Estimated by a model fitted to DFT

| compound | method | separation work [J m⁻²] |
|---|---|---|
| Pnma GdGaO3(001) on Fm-3m CdF2(110) | ML-estimated r2SCAN+rVV10 | 1.8 |